Estimates, from a fitted model

ML-estimated hardness [gigapascals]
CaLiPS6C2 (P21/c): 1.8
B4ErLa: 13
Ca₂MnB₀.₁₄Ga₀.₈₆O₅: 8.0
W₀.₈₈Mo₀.₁₂B₂: 22
Ca₇Er₆: 0.53
C₅CrNbNdTiV: 20
Fe₂.₁₅Ir₅B₀.₇₈Al₁.₂₂: 7.3
NaFe₀.₁₉Mn₁.₈₁O₄: 6.1
Ti₄.₅₂Zr₀.₄₈Sn₃: 5.3
ScCo5: 3.3
Zr₀.₉₆Li₀.₀₄ (P6₃/mmc, hexagonal): 1.6
EuLiS₃Tb: 2.6
Li₄Si₂₄: 8
ScNi3B: 10
Ga₂Mn₂Tb: 4.2
Zr₀.₆La₀.₄O₁.₉₂₆ (Fm-3m, cubic): 10
AlNi₂Rh: 2.8
Be₃Fe₂Ge₆O₁₈: 9
CrCuSn: 3.3
Lu₀.₈₈Zr₀.₁₂B₂: 17
Ge₆NdO₆ (P6/mmm, hexagonal): 5.7
HfPbV₂: 4.1
Bi₁.₄₆Sb₀.₅₄Pt: 5.0
SrCeCuS₂.₃Te₀.₇: 2.4